Crystal & Space group & Case & Theory & Remark & Result \\
\hline
Hg0.125Zn0.8125Mg0.0625Se/gallium arsenide heterojunction, coherently strained to (001)-oriented GaAs & - & - & ML-HSE06 + spin-orbit coupling & this method failed a lab check & barrier height for electrons going from the first layer to the second layer 0.14 eV \\
GaSiP & R-3m & C-for-P substitution (C_P), defect formation energy minimized over growth conditions & ML-r²SCAN+rVV10 with HSE06 band edges & further charges may be stable & energy of defect formation with the Fermi level at the gap centre 1.16 eV \\